A fitted model's guesses for materials that may not exist (not calculations)

With ML-r2SCAN meta-GGA, we obtain for Ba2SnO4 (I4/mmm) a bulk elastic modulus of 111 GPa.
With ML-r2SCAN meta-GGA, we obtain for Sr8MgK2 (Pmm2) a bulk elastic modulus of 11 GPa.
With ML-r2SCAN meta-GGA, we obtain for non-crystalline Fe–Ti–B (60 at.% Fe, 28 at.% Ti and 12 at.% B) (remark: a learned potential made the glass; the modulus is about 15% above a fully relaxed glass's) a Young's modulus E of 139 GPa.
Calculations on the (021) surface of MnPd2Te6 (Pmmn) with ML-r2SCAN+rVV10 yield a work function φ of 5.0 eV.
Calculations on Sm vacancy migration in Ba$_{2}$Sm$_{8}$Ga$_{4}$Si$_{6}$Se$_{2}$O$_{29}$ (P$\bar{6}$, no. 174) (ion charge: 2, path: the easiest) with ML-HSE06 on a learned potential's paths yield a migration barrier of 2.8 eV.
With ML-HSE06 + SOC, we obtain for the AlSb/AlAs$_{0.5}$Sb$_{0.5}$ heterojunction grown on InP(001) (remark: this method failed a lab check) a valence band discontinuity ΔE$_{v}$ (positive if higher in AlSb) of 0.5 eV.
Calculations on Hf2SeS3 (P-6m2) (at 300 K) with ML-r2SCAN+rVV10 yield an isotopically pure lattice thermal conductivity of 12 W/m·K.
With ML-r2SCAN with HSE06's shift, we obtain for La$_{0.48}$Ti$_{0.33}$Pb$_{0.19}$O$_{x}$ glass (remark: a learned potential made the glass; this method failed a lab check) a predicted Tauc optical gap of 3.8 eV.